Machine-learning estimates, not calculations

{"formula": "fcc Co(111)/tetragonal BaCu2O2(100) junction", "xc": "estimated r2SCAN+rVV10", "remark": "this method failed a lab check: work of separation", "interface separation energy [J/m2]": 1.36}
{"formula": "cubic LaTe(100)/half-Heusler DyNiSb(100) junction", "xc": "estimated r2SCAN+rVV10", "remark": "this method failed a lab check: work of separation", "interface separation energy [J/m2]": 1.76}
{"formula": "Pm-3m TiRe(100) on P42/mnm MgSb2O6(100)", "xc": "estimated r2SCAN+rVV10", "remark": "this method failed a lab check: work of separation", "interface separation energy [J/m2]": 4.17}
{"formula": "orthorhombic RuP2(010)/orthorhombic MgTi2O5(001) junction", "xc": "estimated r2SCAN+rVV10", "interface separation energy [J/m2]": 0.83}
{"formula": "cubic BaMoO3(100)/orthorhombic BaTiO3(100) junction", "xc": "estimated r2SCAN+rVV10", "remark": "this method failed a lab check: work of separation", "interface separation energy [J/m2]": 2.93}
{"formula": "tetragonal Zr2Si(101)/TiO2(112) [I41/amd] junction", "xc": "estimated r2SCAN+rVV10", "remark": "this method failed a lab check: work of separation", "interface separation energy [J/m2]": 2.22}
{"formula": "Fm-3m TiN(100) on P-3m1 Ag2F(01-11)", "xc": "estimated r2SCAN+rVV10", "interface separation energy [J/m2]": 2.02}
{"formula": "orthorhombic FeB(110)/tetragonal V5Si3(100) junction", "xc": "estimated r2SCAN+rVV10", "interface separation energy [J/m2]": 4.67}
{"formula": "trigonal Ta2C(10-10)/MAX-phase V2GaC(0001) junction", "xc": "estimated r2SCAN+rVV10", "interface separation energy [J/m2]": 6.13}
{"formula": "cubic NiMnSb(100)/orthorhombic IrSi(101) junction", "xc": "estimated r2SCAN+rVV10", "interface separation energy [J/m2]": 3.09}
{"formula": "R-3m PtCoO2(01-12) on Pnma Cr3C2(101)", "xc": "estimated r2SCAN+rVV10", "interface separation energy [J/m2]": 3.42}
{"formula": "P63/mmc Mo2GaC(0001) on P-4m2 InGaSb2(100) [zincblende (110)]", "xc": "estimated r2SCAN+rVV10", "remark": "this method failed a lab check: work of separation", "interface separation energy [J/m2]": 2.75}
{"formula": "cubic Nb3Al2C(110)/orthorhombic Sr2Ta2O7(010) junction", "xc": "estimated r2SCAN+rVV10", "remark": "this method failed a lab check: work of separation", "interface separation energy [J/m2]": 1.27}
{"formula": "1T'-MoTe2(001)/WC-type MoP(10-11) junction", "xc": "estimated r2SCAN+rVV10", "interface separation energy [J/m2]": 1.35}
{"formula": "cubic C(110)/hexagonal ZnO(11-20) junction", "xc": "estimated r2SCAN+rVV10", "interface separation energy [J/m2]": 1.74}
{"formula": "Cmcm ScSi(111) on Pnma PdSi(101)", "xc": "estimated r2SCAN+rVV10", "interface separation energy [J/m2]": 2.3}